Estimates, from a fitted model

For each compound: ML-estimated melting point [K]; ML-estimated thermal conductivity [W/(cm K)]; ML-estimated formation enthalpy [eV/atom]; ML-estimated volume per atom V₀ [Å³]; ML-estimated bulk modulus [GPa]
PI3O (Pnma): 430 0.0079 -0.61 35 10
barium beryllium fluoride Ba3Be4F14: 1000 0.0255 -3.90 13.2 50
AlAs8Ga7 (#216): 1400 0.119 -0.44 23 75
AgKO5ScV: 1400 0.0157 -2.45 14.4 76
P2S3: 580 0.0291 -0.25 23 14
Tb2S3O12: 1100 0.0249 -2.41 14.3 52
Sr-Fe-Rh compound Sr3Fe2Rh: 960 0.0500 -0.03 32 26
Mg2XeF6: 990 0.0298 -2.77 14.6 40
NdO24Y15: 2500 0.070 -3.93 15.1 150
lanthanum neodymium oxide LaNdO3: 2500 0.0218 -3.74 16.0 130
Tm-Sn-Co compound TmSnCo2: 1600 0.185 -0.47 16.2 130
Mg-Cr-In compound Mg3Cr2In18: 650 0.185 -0.08 24 52
LaBr3O9: 720 0.0146 -0.71 15.7 39
Rb2TlBr5 (Pnma): 630 0.00403 -1.32 36 12
Mg0.5Tm0.001Mo1.499O4: 1500 0.0432 -2.20 11.4 150
sodium rhenium telluride NaReTe4 (#88): 880 0.0112 -0.24 31 23
MoCo: 1700 0.345 -0.03 13.0 250
gallium arsenide Ga0.98As0.02: 390 0.353 -0.06 19.2 60
Tb-Bi compound TbBi2: 1300 0.136 -0.71 29 58
Cs3SmCl6 (Fm-3m): 1100 0.0066 -2.45 39 15
Mn-Pt compound MnPt4: 1800 0.401 -0.28 14.9 230
cesium lithium sulfide CsLiS: 1100 0.0117 -1.42 26 23
potassium platinum iodide K3PtI5: 740 0.0059 -1.15 40 12
Ca-Tl compound CaTl2: 960 0.228 -0.36 28 37